Calculated results with some random noise added

* diamond cubic elemental silicon (Fd-3m), substitutional selenium paired with an interstitial fluorine atom: approximate HSE06 pairing energy (isolated defects minus complex) for Se_Si⁰ + F_i⁺¹ ⇌ (Se_Si–F_i)⁺¹ 1.17 eV
* monoclinic hafnium(IV) oxide (P21/c), interstitial lithium atom: approximate HSE06 (remark: some electrons of Li_i(-1) may be the host's own) trap level Et − Ev (+1/-1) 5.44 eV
* monoclinic hafnium zirconate (Pc), substitutional titanium on the hafnium site paired with substitutional yttrium on the zirconium site, ordered mixed crystal: approximate HSE06 pairing energy (isolated defects minus complex) for EF at the CBM -0.28 eV
* alpha-quartz SiO2 (P3221), Al on Si's site next to interstitial Li: approximate HSE06 pairing energy (isolated defects minus complex) for Al_Si⁻¹ + Li_i⁺¹ ⇌ (Al_Si–Li_i)⁰ 0.76 eV
* hexagonal lanthanum sesquioxide (P-3m1), substitutional nitrogen on the oxygen site paired with a missing oxygen atom: approximate HSE06 (remark: N_O–v_O(+6) has rearranged away from the named sites; N_O–v_O(+6) may not be converged; a level of N_O–v_O may be missing) trap level Et − Ev (+6/+4) 1.56 eV
* 4H-carborundum, silicon antisite on the carbon site paired with a missing carbon atom: approximate HSE06 (remark: Si_C–v_C can rearrange into a lower defect) trap depth Ec − Et (+2/+1) 2.08 eV
* sapphire (aluminum(III) oxide), substitutional titanium on the aluminum site paired with substitutional yttrium on the aluminum site: approximate HSE06 trap level Et − Ev (-1/-2) 7.93 eV
* wurtzite gallium mononitride (P63mc), substitutional cadmium on the gallium site paired with substitutional phosphorus on the nitrogen site: approximate HSE06 (remark: Cd_Ga–P_N can rearrange into a lower defect) pairing energy (isolated defects minus complex) for Cd_Ga⁻¹ + P_N⁰ ⇌ (Cd_Ga–P_N)⁻¹ -0.39 eV
* wurtzite aluminium nitride (P63mc), diffusion of the Hf_Al-v_Al complex, 2- charge state: approximate r2SCAN barrier to long-range migration in three dimensions 2.92 eV
* rhombohedral lanthanum aluminium oxide (R-3c), substitutional silicon on the aluminum site paired with a missing aluminum atom: approximate HSE06 (remark: the host may rearrange around Si_Al–v_Al(+2); the host may rearrange around Si_Al–v_Al(+1)) trap depth Ec − Et (+2/+1) 4.57 eV
* tetragonal strontium titanium trioxide, substitutional fluorine on the oxygen site paired with a missing strontium atom: approximate HSE06 (remark: sensitive to the host's soft mode; the perfect host can distort, which the reference lacks; the host may rearrange around v_Sr(0)) pairing energy (isolated defects minus complex) for neutral defects 2.05 eV
* cubic carbon (Fd-3m), substitutional tin paired with substitutional tin: approximate HSE06 (remark: Sn_C–Sn_C(+2) may not be converged) pairing energy (isolated defects minus complex) for Sn_C⁰ + Sn_C⁰ + 2 h⁺ ⇌ (Sn_C–Sn_C)⁺² -1.07 eV
* BN (P63/mmc), S migration by the interstitial mechanism, hexagonal, charge -2: approximate r2SCAN E_mig within the (0 0 1) plane 1.34 eV
* zinc-blende cadmium(II) telluride (F-43m), diffusion of interstitial indium, 1+ charge state: approximate HSE06 barrier to long-range migration in three dimensions 0.86 eV
* wurtzite zinc monoxide (P63mc), substitutional aluminum on the zinc site paired with an interstitial hydrogen atom: approximate HSE06 (remark: at or just beyond a band edge in HSE06) trap level Et − Ev (+2/0) 2.86 eV
* monoclinic ZrO2 (P21/c), F on O's site next to a vacancy of Zr: approximate HSE06 (remark: the host may rearrange around F_O–v_Zr(+1); the host may rearrange around F_O–v_Zr(0); F_O–v_Zr can rearrange into a lower defect) trap level Et − Ev (+1/0) 0.93 eV